These calculated values have been blurred a little, so none is exact

Crystal & Symmetry & Case & Theory & Remark & Result \\
\hline
polar orthorhombic HfO2 & - & nearest-neighbor pair of a vacant hafnium site and fluorine on the oxygen site & approximate HSE06 & F_O–v_Hf can rearrange into a lower defect; v_Hf can rearrange into a lower defect & binding energy (positive if they attract) (F_O(+1) + v_Hf(-2) → F_O–v_Hf(-1)) 1.5 eV \\
monoclinic ZrO2 & P21/c & nearest-neighbour pair of interstitial O and Ta substituting for Zr & approximate HSE06 & Ta_Zr–O_i(-2) is lower with its parts further apart & energy released by the reaction Ta_Zr(0) + O_i(-2) → Ta_Zr–O_i(-2) 0.21 eV \\
bixbyite Y2O3 & - & nearest-neighbour configuration of a vacant O site and a single O vacancy & approximate HSE06 & - & ε(0/-1) above the valence band maximum 5.22 eV \\
4H-SiC & - & nearest-neighbor pair of a Si atom occupying a C site and C replacing a Si atom & approximate HSE06 & - & binding energy (positive if they attract) (between neutral defects) 2.47 eV \\
wurtzite AlN & - & Si occupying one Al site and substitutional Ga on the Al site on neighbouring sites & approximate HSE06 & - & pair binding energy (Ga_Al(0) + Si_Al(+1) → Ga_Al–Si_Al(+1)) -0.19 eV \\
wurtzite ZnO & - & missing O atom beside Ga in place of one Zn atom & approximate HSE06 & - & binding energy of the complex formed via Ga_Zn(+1) + v_O(+2) → Ga_Zn–v_O(+3) -1 eV \\
bulk 2H-MoS2 & - & W replacing a Mo atom paired with a S vacancy & approximate HSE06 & - & fixed-charge binding energy for W_Mo(0) + v_S(-1) → W_Mo–v_S(-1) -0.11 eV \\
α-Al2O3 & R-3c & first-neighbour pair formed by one H atom in an interstitial position and one O atom in an interstitial position & approximate HSE06 & the host may rearrange around H_i–O_i(+3); the host may rearrange around O_i(+2) & energy gain upon H_i(+1) + O_i(+2) → H_i–O_i(+3) 0.48 eV \\
β-Ga2O3 & - & nearest-neighbor pair of interstitial H and substitutional S on the O sublattice & approximate HSE06 & - & location of ε(+3/+1) above the valence band edge 0.98 eV \\
silicon & - & Al_Si-O_i complex & approximate HSE06 & - & binding energy evaluated at mid-gap 0.19 eV \\
h-BN & P63/mmc & nitrogen substituting for boron & approximate HSE06 & the host may rearrange around N_B(-1) & transition level above valence band (0/-1) 4.88 eV \\
HfZrO4 & Pc & substitutional yttrium on the hafnium sublattice beside carbon on the oxygen site, an ordered alloy & approximate HSE06 & - & ε(-2/-3) above the valence band maximum 2.94 eV \\